In place of calculations or measurements, all entries below give a machine-learned model's estimate of what the named method would yield. Some random noise has been added.

The short answer is that the ML-predicted r2SCAN meta-GGA segregation energy per dopant atom for Sn on the Si sublattice at an interface site in the a-Y0.8Sr0.2O1.4/Si(001) stack (remark: an idealized interface; a learned potential made the glass) is about -0.02 eV.
Note on one Ti atom in an interstitial position where a-SiO2 meets Si(001) (remark: an idealized interface; a learned potential made the glass): interface segregation energy (lowest-energy interface site minus semiconductor bulk site) with ML-predicted r2SCAN meta-GGA is 0.22 eV.
The ML-predicted r2SCAN meta-GGA functional places the interface segregation energy (referenced to the dopant inside the semiconductor, negative if the best interface site attracts it) for As on a host lattice site placed at the a-Hf2La2O7-on-Si(001) interface (remark: an idealized interface; a learned potential made the glass) at -0.3 eV.
This section concerns Mg on the Si sublattice at the boundary between Si(001) and a film of a-Zr0.9Al0.1O1.95 (remark: an idealized interface; a learned potential made the glass), whose segregation energy (minimum dopant energy over interface sites minus its energy within the semiconductor) in ML-predicted r2SCAN meta-GGA is -1.0 eV.
The ML-predicted r2SCAN meta-GGA prediction for the interfacial segregation energy of a substitutional Te atom at the boundary between SiGe(110) and a film of Ta (remark: an idealized interface) is about -2.3 eV.
Property: segregation energy per dopant atom; system: Sn on a host lattice site at the V2C/Si(001) interface (remark: an idealized interface); ML-predicted r2SCAN meta-GGA value: -0.4 eV.
Going by ML-predicted r2SCAN meta-GGA, the segregation energy (dopant energy at the best interface site minus that inside the semiconductor) for the TaSi2/Ge(111) interface with one Li atom in an interstitial position (remark: an idealized interface) should be -0.7 eV.
Density functional theory with ML-predicted r2SCAN meta-GGA puts the dopant segregation energy (best interface site relative to the semiconductor interior, negative if the interface is preferred) for an interface between PtGe2 and Ge(001) containing Sb on a host lattice site (remark: an idealized interface) at about -1.6 eV.
